{"compound": "amorphous hafnium aluminum zinc oxynitride (Al/(Hf+Al+Zn) = 0.29, Zn/(Hf+Al+Zn) = 0.24, N/(N+O) = 0.49)", "method": "ML-r2SCAN", "remark": "a learned potential made the glass", "static relative permittivity ε_r": 18.1}
{"compound": "Co2Si on AlSb(001)", "method": "ML-r2SCAN", "energy per unit interface area [J/m^2]": 1.28}
{"compound": "hexagonal Ti₂AlC(0001)/cubic C(111) Schottky contact, fit 3", "method": "ML-r2SCAN+rVV10 with HSE06 band edges", "remark": "this method failed a lab check", "φ_Bn [eV]": 4.34}
{"compound": "SrZn2O3", "space_group": "Immm", "method": "ML-r2SCAN", "average lattice thermal conductivity κ_L at 300 K without isotope scattering (Boltzmann transport equation, r2SCAN) [W/m-K]": 4.5}
{"compound": "amorphous Sb54Te29In17", "method": "ML-r2SCAN+rVV10", "remark": "a learned potential made the glass", "energy of formation ΔE_f [eV per atom]": -0.03}
{"compound": "TaNiGa", "space_group": "F4̄3m, cubic", "system": "at 300 K", "method": "ML-r2SCAN", "phonon thermal conductivity of the isotopically pure crystal [W/m-K]": 27.7}
{"compound": "La2Th3Al3C7", "space_group": "Cm", "method": "ML-r2SCAN+rVV10", "plasma energy [eV]": 1.90}
{"compound": "a-Hf₀.₄₉Al₀.₃₂Si₀.₁₉O₁.₈₄", "method": "ML-r2SCAN+rVV10", "remark": "a learned potential made the glass", "E [GPa]": 132}
{"compound": "LuBSe3", "space_group": "R3m", "method": "ML-r2SCAN", "high-frequency dielectric constant ε_∞ (r2SCAN)": 6.31}
{"compound": "CaLa3Ga2Rh4", "space_group": "P-3m1", "method": "ML-r2SCAN", "remark": "without LO-TO splitting", "highest phonon wavenumber at q = 0 (without LO–TO splitting) [cm⁻¹]": 209}
{"compound": "Bi₂ScAlO₆", "space_group": "P2₁/c, monoclinic", "method": "ML-r2SCAN", "electronic part of the relative permittivity (ε_el)": 6.05}
{"compound": "ZrCo₃", "space_group": "R3̄m, rhombohedral", "method": "ML-r2SCAN", "modulus of elasticity in shear [GPa]": 53}
{"compound": "CaMn₂₆O₂₇", "space_group": "Cccm, orthorhombic", "method": "ML-r2SCAN+rVV10", "E_f [eV per atom]": -1.99}
{"compound": "GdN", "space_group": "Fm-3m", "system": "interstitial N", "method": "ML-r2SCAN with HSE06 band edges", "remark": "further charges may be stable", "(0/1+) donor level above the valence band [eV]": 0.50}
{"compound": "Ba₅Au₄", "space_group": "P2₁/c, monoclinic", "system": "(012) slab", "method": "ML-r2SCAN", "specific surface energy [J/m^2]": 0.45}
{"compound": "Zn₂OTe", "space_group": "I4̄2d, tetragonal", "system": "(101) slab, from the bulk band edges", "method": "ML-HSE06", "ionization potential (IP) [eV]": 5.65}
{"compound": "Y3Cu2Ga", "space_group": "Cmcm", "system": "(011) surface", "method": "ML-r2SCAN", "specific surface energy [J/m^2]": 1.17}
{"compound": "a-W₀.₆₄Ti₀.₂₁Bi₀.₁₅O₂.₅₆₅", "method": "ML-r2SCAN", "remark": "a learned potential made the glass", "static relative permittivity ε_r": 14.8}
{"compound": "InAl3P4", "space_group": "P-43m", "system": "(110) surface, from the bulk band edges", "method": "ML-r2SCAN", "ionization potential (IP) [eV]": 5.83}
{"compound": "Y5Bi4Te", "space_group": "I4/m", "method": "ML-PBEsol+SOC", "resistivity ρ at 300 K [μΩ·cm]": 23.9}
{"compound": "amorphous Si80La16Ta4 oxide", "method": "ML-HSE06", "remark": "a learned potential made the glass", "predicted band gap including tail states [eV]": 5.74}
{"compound": "a-Si₀.₆₈Sr₀.₃₂O₁.₆₈", "method": "ML-r2SCAN with HSE06's shift", "remark": "a learned potential made the glass; this method failed a lab check", "predicted Tauc band gap [eV]": 6.27}
{"compound": "La₉Th₂In₅Sn₆Ru₃Rh₃", "space_group": "Ibam, orthorhombic", "method": "ML-r2SCAN", "plasma energy [eV]": 1.65}
{"compound": "Cr₄CoNi₁₂Pd", "space_group": "Cc, monoclinic", "method": "ML-r2SCAN", "compression modulus [GPa]": 191}
{"compound": "Cu₂ZnSiSe₂S₂", "space_group": "Pc, monoclinic", "method": "ML-r2SCAN", "high-frequency dielectric constant ε_∞ (r2SCAN)": 7.28}
{"compound": "Ba₆SnO₈", "space_group": "Fm3̄m, cubic", "method": "ML-r2SCAN", "remark": "without LO-TO splitting", "highest phonon wavenumber at q = 0 (without LO–TO splitting) [cm⁻¹]": 495}
{"compound": "Immm LiC(112) on Amm2 BaTiO3(100), fit 2", "method": "ML-r2SCAN+rVV10 with HSE06 band edges", "VBO (LiC relative to BaTiO₃) [eV]": 0.53}
{"compound": "AlSb₀.₉₃₇₅As₀.₀₆₂₅/In₀.₂₅Al₀.₅Ga₀.₂₅Sb heterojunction, strained to GaAs₀.₀₆₂₅Sb₀.₉₃₇₅ (001)", "method": "ML-HSE06+SOC", "remark": "this method failed a lab check", "VBO (AlAs₀.₀₆₂₅Sb₀.₉₃₇₅ relative to In₀.₂₅Al₀.₅Ga₀.₂₅Sb) [eV]": -0.36}
{"compound": "Ta(110) on B2O3(01−11) (trigonal boria structure)", "method": "ML-r2SCAN+rVV10 with HSE06 band edges", "φ_Bn [eV]": 3.28}
{"compound": "monoclinic TaTe₂(201̄)/tetragonal ZnSnAs₂(100) Schottky contact", "method": "ML-r2SCAN+rVV10 with HSE06 band edges", "remark": "this method failed a lab check", "φ_Bn [eV]": 0.50}
{"compound": "CsY₇S₈", "space_group": "R3̄m, rhombohedral", "method": "ML-r2SCAN+rVV10", "plasma energy [eV]": 3.94}
{"compound": "Sb₉VO₂₅", "space_group": "I4̄, tetragonal", "system": "vanadium interstitial, in the growth that favours it most", "method": "ML-r2SCAN with HSE06 band edges", "remark": "further charges may be stable", "formation energy ΔE_f with the Fermi level at the center of the bandgap [eV]": -0.35}